These calculated values have been blurred a little, so none is exact

approximate DFT (r2SCAN) predicts that nickel interstitial migration in bixbyite Y2O3 (neutral charge state) has a migration barrier in all three dimensions of 0.97 eV.